ML estimates for possibly hypothetical materials

Ba2SrNd6Se3O13 (R-3m), Cl_O, growth conditions giving the lowest defect formation energy by ML-r2SCAN with HSE06 band edges (remark: further charges may be stable) => formation energy with Fermi level in mid gap 2.29 eV
Tl5ScS4 (C2/m), H_i, growth conditions giving the lowest defect formation energy by ML-r2SCAN with HSE06 band edges (remark: further charges may be stable) => formation energy with Fermi level in mid gap 1.15 eV
Sb2AlP3 (I-4m2), Fe on Al's site by an ML model of the study of a defect (r2SCAN, against HSE06's band edges) (remark: further charges may be stable) => defect's formation energy in mid-gap, under the growth that favours it 1.04 eV
TiGeO4 (Cmmm), Sc_Ti by an ML model of the study of a defect (r2SCAN, against HSE06's band edges) (remark: further charges may be stable) => defect's formation energy in mid-gap, under the growth that favours it 0.89 eV
GaAl2N3 (Cc), N_i, growth conditions giving the lowest defect formation energy by ML-r2SCAN with HSE06 band edges (remark: further charges may be stable) => formation energy with Fermi level in mid gap 5.89 eV
TeSO4 (Cc), N_O by an ML model of the study of a defect (r2SCAN, against HSE06's band edges, with one trapped carrier's self-interaction removed) (remark: further charges may be stable) => defect's formation energy in mid-gap, under the growth that favours it 2.74 eV
Cu3BO6 (Pnma), O on B's site, in the growth that favours it most by ML-r2SCAN with HSE06 band edges (remark: further charges may be stable) => formation energy with Fermi level in mid gap 3.37 eV
La14O20(SO4) (Cm), Pb_La by an ML model of the study of a defect (r2SCAN, against HSE06's band edges) (remark: further charges may be stable) => defect's formation energy in mid-gap, under the growth that favours it 0.38 eV
pyrochlore thulium pyrogermanate, thulium on the germanium site, at the allowed chemical potentials that minimize its formation energy by ML-r2SCAN with HSE06 band edges (remark: further charges may be stable) => formation energy with Fermi level in mid gap 1.98 eV
BaAgPuTe3 (Pbcn), interstitial N by an ML model of the study of a defect (r2SCAN+rVV10, against HSE06's band edges) (remark: further charges may be stable) => defect's formation energy in mid-gap, under the growth that favours it 2.83 eV
InAl2Sb3 (P3m1), H_i by an ML model of the study of a defect (r2SCAN+rVV10, against HSE06's band edges) (remark: further charges may be stable) => defect's formation energy in mid-gap, under the growth that favours it 1.44 eV
SiSe2 (Ibam), Ag_Si, growth conditions giving the lowest defect formation energy by ML-r2SCAN+rVV10 with HSE06 band edges (remark: further charges may be stable) => formation energy with Fermi level in mid gap 1.82 eV
AgBe2InS4 (I-42m), Se_i, growth conditions giving the lowest defect formation energy by ML-r2SCAN with HSE06 band edges (remark: further charges may be stable) => formation energy with Fermi level in mid gap 2.62 eV
Sr3HfF10 (Cmcm), V_F, growth conditions giving the lowest defect formation energy by ML-r2SCAN with HSE06 band edges (remark: further charges may be stable) => formation energy with Fermi level in mid gap -1.92 eV
BaGa4O7 (Pmn2_1), H_i, growth conditions giving the lowest defect formation energy by ML-r2SCAN with HSE06 band edges (remark: further charges may be stable) => formation energy with Fermi level in mid gap -0.10 eV
BeSe (P6_3mc), V_Se, growth conditions giving the lowest defect formation energy by ML-r2SCAN with HSE06 band edges (remark: further charges may be stable) => formation energy with Fermi level in mid gap 3.33 eV